According to ML-r2SCAN, amorphous SiO2/HfO2 with an oxide layer of 50% Dy and 50% U (remark: a learned potential made the glass; this method failed a lab check; the HfO2 is largely crystalline) has a threshold shift of -0.189 V.
At the ML-r2SCAN level, (Ba,Sc)O<sub>x</sub>-inserted amorphous SiO<sub>2</sub>/HfO<sub>2</sub> at a cation dose of 3.6×10¹⁴ cm⁻² (50% Ba, 50% Sc) (remark: a learned potential made the glass; this method failed a lab check; the HfO2 is largely crystalline) shows a threshold shift of -0.869 V.